Estimates, from a fitted model

# ML-estimated Debye temperature Θ_D [K]; ML-estimated total thermal conductivity [W/m·K]; ML-estimated bulk modulus [GPa]; ML-estimated formation enthalpy [eV/atom]
TiMoNi2 is 365 20 191 -0.23
Rh2PtC is 330 36 288 -0.03
CoNiSb is 322 23 143 -0.17
Co2Si2Ir is 426 20 225 -0.49
RhGaMg is 314 25 110 -0.61
CrBaSi4N10 is 582 6.4 122 -0.93
MnCl4 is 188 1.5 12.5 -0.97
Lu0.54MnSc0.46Si is 382 3.8 111 -0.64
WO2.43F0.57 is 325 10 119 -2.27
AgSe2 is 186 5.9 56 -0.08
Sr2Y0.25La0.75Cu3O6.85 is 431 5.3 119 -2.15
AgAl2Y is 368 30 85 -0.45
CuTe3.9Ir2S0.1 is 160 3.4 83 -0.27
NiRu3Se6 (#182) is 277 2.1 113 -0.44
YPt2C is 283 12 182 -0.68
MnNb is 433 43 165 -0.14
Sr2AgP2 is 283 1.9 52 -0.95
Sr8Zn2IrN8 is 323 2.1 75 -0.74
Zr0.2Nb0.8 is 237 20 150 -0.05
Ag5Si2O6 is 242 1.3 88 -1.45
Sn4Cu4V3 is 298 2.7 102 -0.04
InScS3 is 268 2.6 46.4 -1.45
SrMn2Sn2 is 240 3.1 47.3 -0.33
Nb8.68Co4.32 (#166) is 347 15 203 -0.12